ML estimates for possibly hypothetical materials:

With ML-r²SCAN, we obtain for AlPd$_{5}$ (#189) a transverse sound speed of 2.09 km/s.